To the reader: each result here is what a machine-learned model estimates the named functional would give, not a calculation or measurement. Some random noise has been added.

Within the ML-HSE06 approximation, the binding energy Eb for neutral pair from neutral constituents (isolated defects minus complex) for interstitial Li next to interstitial N in cubic Sc2O3 (Ia-3) takes the value 4.0 eV.
Modelling the Al (111)/FeB-structured ZrSi (210) interface with Al at 9.1 atoms per nm² (remark: this method has passed no lab check, and failed one on pairs that react) with ML-r²SCAN+rVV10, one finds that the work of adhesion (energy per area to part the interface into relaxed surfaces, leaving the impurity where the energy is lower) is 1.8 J/m².
Property: binding energy of the complex for neutral defects (positive if bound); system: the Bi–Sc complex (BiO–ScGe) in quartz-type germania; ML-HSE06 value: 3.2 eV.
At the ML-HSE06 level, the E_bind for neutral defects (isolated defects minus complex) for a nearest-neighbor Na_{i}–Ta_{La} pair in rhombohedral perovskite lanthanum aluminate is 2.8 eV.
The ML-HSE06 result for the binding energy (positive if they attract) (between neutral defects) of the Cr$_\text{Si}$-Na$_\text{i}$ associate in Si-I is about 1.59 eV.
Evaluating the interfacial work of separation (both surfaces relaxed, impurity retained by the one that binds it more strongly) for a layer of Cu (001) on a substrate of rock salt-structured TiN (001) with 0.15 ML of B sandwiched between them (remark: this method has passed no lab check, and failed one on pairs that react) with ML-r²SCAN+rVV10 gives 2.49 J/m².
As for the Feᵢ-Liᵢ associate in 4H-SiC (P6₃mc), the binding energy (positive if they attract) (between neutral defects) with ML-HSE06 comes out at 1.3 eV.
Within the ML-HSE06 approximation, the binding energy of the complex (positive means attraction) for neutral pair from neutral constituents for the Zr_i–Pt_i center in 4H-silicon carbide takes the value about 3.0 eV.
The short answer is that the ML-r²SCAN dopant segregation energy (positive if the dopant prefers the semiconductor interior to every interface site) for the Tl (hcp)/Ge (111) interface with a single Sc interstitial (remark: an idealized interface) is -1.36 eV.
For C substituting for Si where YH2 meets Si (100) (remark: an idealized interface), ML-r²SCAN gives the interfacial dopant segregation energy as -0.1 eV.
At the ML-r²SCAN level, the segregation energy (energy change on moving the dopant from inside the semiconductor to its most stable interface site) for P at a site normally held by Si at the boundary between SiGe3 (001) and a film of SiO2 (remark: an idealized interface; a learned potential made the glass) is -0.95 eV.
In ML-HSE06, the interstitial detachment energy (cost of moving the added interstitial far from the cluster, all species neutral) associated with an interstitial Sc atom attached to a dopant-vacancy complex of composition Mg4V in diamond cubic elemental silicon (Fd-3m, cubic) is about 2.4 eV.
